Estimates from a network trained on simulations for materials that may not exist (not calculations)

With ML-r2SCAN+rVV10 shifted to the HSE06 gap, we obtain for the potassium rubidium tin arsenide KRbSn2As2 (P3m1, #156) a birefringence at long wavelengths of 0.40.